Estimated by a model fitted to DFT

* monoclinic HfO2, carbon substituting for hafnium paired with tantalum in place of one hafnium atom: ML-HSE06 (remark: shallow levels aren't counted) transition level above valence band (-4/-5) 5.56 eV